Machine-learning estimates, not calculations

- Pnma MoGe2(001) on C2/m In2Ge2O7(010): ML-predicted r2SCAN+rVV10 (remark: this method failed a lab check: work of separation) work of separation 2.2 J/m²
- Nb₄O₅(100)/Ag₂SeO₄(011) interface: ML-predicted r2SCAN+rVV10 (remark: this method failed a lab check: work of separation) work of separation 2.2 J/m²
- BaS₃(100)/SrIn₂P₂(0001) interface: ML-predicted r2SCAN+rVV10 work of separation 1.6 J/m²
- PaIr₃(111)/BaMg₂Bi₂(0001) interface: ML-predicted r2SCAN+rVV10 (remark: this method failed a lab check: work of separation) work of separation 2.2 J/m²
- In(001)/LaSn₃(100) interface: ML-predicted r2SCAN+rVV10 work of separation 1.4 J/m²
- cubic GeTe(110)/LaCuOSe(102) interface: ML-predicted r2SCAN+rVV10 work of separation 0.6 J/m²
- Ibam V6Si5(110) on Fm-3m PbTe(100): ML-predicted r2SCAN+rVV10 (remark: this method failed a lab check: work of separation) work of separation 1.3 J/m²
- FeCo(110)/body-centered cubic W(100) interface: ML-predicted r2SCAN+rVV10 work of separation 5.1 J/m²
- Sr(111) on CaWO4(112) (scheelite structure): ML-predicted r2SCAN+rVV10 (remark: this method failed a lab check: a work of adhesion's change between two substrates) work of separation 0.9 J/m²
- ThN(100)/Hf₃Ge₂(110) interface: ML-predicted r2SCAN+rVV10 work of separation 2.5 J/m²
- NaHF₂(112̄0)/TlF(100) interface: ML-predicted r2SCAN+rVV10 work of separation 0.3 J/m²
- YGe(010)/SiGe(110) interface: ML-predicted r2SCAN+rVV10 (remark: this method failed a lab check: work of separation) work of separation 2.1 J/m²
- LiF(100)/Ag₂MoO₄(110) interface: ML-predicted r2SCAN+rVV10 work of separation 0.4 J/m²
- V(110)/FeCo(110) interface: ML-predicted r2SCAN+rVV10 work of separation 5.6 J/m²
- Fddd TiSi2(010) on R-3m Bi2GeTe4(0001): ML-predicted r2SCAN+rVV10 (remark: this method failed a lab check: work of separation) work of separation 0.9 J/m²
- TaSb₂(101̄)/Ta₅Si₃(110) interface: ML-predicted r2SCAN+rVV10 work of separation 2.7 J/m²
- Sb₂Se₃(100)/cubic PbTiO₃(100) interface: ML-predicted r2SCAN+rVV10 work of separation 0.4 J/m²
- Y₂BiO₂(001)/SrHg(100) interface: ML-predicted r2SCAN+rVV10 work of separation 2.5 J/m²
- TiGe₂(010)/TiS₃(001) interface: ML-predicted r2SCAN+rVV10 (remark: this method failed a lab check: work of separation) work of separation 0.7 J/m²
- NiSi(111)/Ru(0001) interface: ML-predicted r2SCAN+rVV10 work of separation 4.6 J/m²
- Al(111) on top of YSi(111) (CrB type): ML-predicted r2SCAN+rVV10 (remark: this method has passed no lab check, and failed one on pairs that react) work of separation 1.7 J/m²
- Cu₂SnTe₃(101)/VTc(111) interface: ML-predicted r2SCAN+rVV10 work of separation 3 J/m²
- CrB(021)/Co₂Si(001) interface: ML-predicted r2SCAN+rVV10 work of separation 5.7 J/m²
- Co₂MnGe(100)/NdB₃O₆(101̄) interface: ML-predicted r2SCAN+rVV10 (remark: this method failed a lab check: work of separation) work of separation 1 J/m²
- PtSn(101̄1)/CoAl(110) interface: ML-predicted r2SCAN+rVV10 work of separation 2.9 J/m²
- TiRe(110)/Dy(101̄0) interface: ML-predicted r2SCAN+rVV10 work of separation 3.3 J/m²
- hexagonal La(0001)/LiBr(100) interface: ML-predicted r2SCAN+rVV10 (remark: this method failed a lab check: work of separation) work of separation 0.4 J/m²
- P63/mmc Tm(10-10) on Pm-3m PrHg(100): ML-predicted r2SCAN+rVV10 work of separation 2.2 J/m²
- Pnma Co2Si(100) on P-6m2 ZrTe(10-11): ML-predicted r2SCAN+rVV10 work of separation 3.7 J/m²
- ZnAl₂O₄(100)/Ba₃V₂O₈(011̄5) interface: ML-predicted r2SCAN+rVV10 work of separation 1.5 J/m²
- HfB₁₂(110)/Te₂O₅(001) interface: ML-predicted r2SCAN+rVV10 (remark: this method failed a lab check: work of separation) work of separation 2.4 J/m²
- P3121 IrGe4(10-11) on P42/mnm IrO2(110): ML-predicted r2SCAN+rVV10 work of separation 2.2 J/m²